Surrogate-model predictions

Formula & Theory & Remark & Result \\
\hline
rhombohedral YOF (0001) on top of monoclinic Y$_2$GeO$_5$ (20$\bar{1}$) & surrogate r2SCAN+rVV10 & - & work of separation per unit area 1 J/m^2 \\
Zr (0001) on a Si-terminated Mo$_5$Si$_3$ (110) substrate & surrogate r2SCAN+rVV10 & this method has passed no lab check, and failed one on pairs that react & interface separation energy 3.71 J/m^2 \\
rhombohedral B (01$\bar{1}$2) on top of cubic YN (100) & surrogate r2SCAN+rVV10 & - & work of separation per unit area 2.72 J/m^2 \\
cubic TaN (100) on top of marcasite-type NiSb$_2$ (010) & surrogate r2SCAN+rVV10 & - & work of separation per unit area 1.5 J/m^2 \\